compound, space group, case, theory, specific surface energy [J/m2]
orthorhombic Cu5Pd2, Ibam, (130) face, ML-r2SCAN meta-GGA, 1.60